Machine-learning estimates, not calculations

GeO2 (P3121), Cr migration by the interstitial mechanism, α-quartz, charge 0 by ML-predicted HSE06 -> long-range migration barrier 1.06 eV